formula  space group  system  theory  remark  result
Si3Lu on top of SiO2  -  -  ML-r2SCAN meta-GGA  a learned potential made the glass; this method failed a lab check  effective work function 3.89 eV
AgMg(110) on GaPO4(01−12) (berlinite structure)  -  -  ML-r2SCAN+rVV10 with HSE06 band edges  -  electron barrier 1.98 eV
Re3Mg20Sr2O28  P4/m  Mg_Re–Re_Mg double antisite, charge: 0  ML-r2SCAN meta-GGA  -  energy to exchange two nearby atoms 2.27 eV
TlLiS  P4/nmm  (001) face  ML-r2SCAN+rVV10  -  ionization potential 4.26 eV
SnMgBr2Cl2  R-3  -  ML-G0W0 with spin-orbit coupling  -  predicted band gap 4.48 eV
In2Sn9AuN3  I4/mmm  -  ML-r2SCAN meta-GGA  -  shear modulus 25.1 GPa
amorphous germanium-selenium-sulfur (38 at.% Ge, 44 at.% Se and 18 at.% S)  -  -  ML-HSE06 hybrid DFT  a learned potential made the glass  predicted gap without tail states 2.22 eV
Nb2O5 (niobium pentoxide)  P1  -  ML-r2SCAN, quasi-harmonic to first order  -  mean linear thermal expansion at 300 K by r2SCAN 5.2 10⁻⁶/K
amorphous arsenic-antimony-tellurium-sulfur (11 at.% As, 9 at.% Sb, 65 at.% Te and 15 at.% S)  -  -  an ML model of a learned potential  -  density 5.38 g/cm³
CuAu(101) on Zr-terminated SrZrO3(101)  -  -  ML-r2SCAN+rVV10 with HSE06 band edges  -  electron barrier 2.29 eV
IrIn2AlCl6  C2/c  -  ML-r2SCAN+rVV10  without LO-TO splitting  highest zone-center phonon 452 cm-1
AcB2O4Br  P1  -  ML-r2SCAN meta-GGA  -  mean lattice thermal conductivity with one isotope of each element at 300 K by the Boltzmann equation in r2SCAN 2.67 W/(m K)
PdFe2C3O12  P6_3mc  -  ML-r2SCAN+U and HSE06  -  electronic permittivity 4.44
amorphous La-Si-Ti-O (cation ratio La:Si:Ti = 41:37:22)  -  -  an ML model of a learned potential  -  density 4.54 g/cm³
CeTh6SnO16  I-43m  -  ML-HSE06 hybrid DFT  -  electronic permittivity 4.60
BaTiO3 (barium titanate)  Pm-3m  silver interstitial (Ag_{i})  an ML model of the study of a defect (r2SCAN, against HSE06's band edges)  further charges may be stable  defect's formation energy in mid-gap, under the growth that favours it 5.60 eV
TlOF (thallium oxyfluoride)  Fddd  F_O–O_F double antisite, charge: 0  ML-r2SCAN meta-GGA  -  energy to exchange two nearby atoms 0.89 eV
In (indium)  I4/mmm  dilute Ag impurity  ML-r2SCAN meta-GGA  -  heat of solution from its element 0.30 eV
Pd6Ga4Cd3Mg5  Fmmm  -  ML-r2SCAN+rVV10  -  shear modulus 31.4 GPa
V2BaI6  C2/m  -  ML-r2SCAN+U+rVV10  -  hole mass 7.1 m_e
Co2Ge  Pnma  (013) surface  ML-r2SCAN meta-GGA  -  adsorption energy of H by r2SCAN -0.72 eV
CuTe (2L)  -  -  ML-r2SCAN+rVV10  this method failed a lab check  work of separation 0.344 J/m²
HgMgBa2Te2S2  C2  -  ML-r2SCAN+rVV10  -  bulk modulus 36.0 GPa
Mo2Ta5Fe2N6  P3m1  (0001) face  ML-RPBE  -  adsorption energy of COOH by RPBE -0.94 eV